Estimates for ideal, clean interfaces

compound & method & ideal work of separation [J/m²] \\
\hline
body-centered tetragonal In(101)/fcc Ni(110) interface & ML-predicted r²SCAN+rVV10 & 3.08 \\
orthorhombic Cu₃Sn(021)/hexagonal YGa₂(101̄1) interface & ML-predicted r²SCAN+rVV10 & 2.21 \\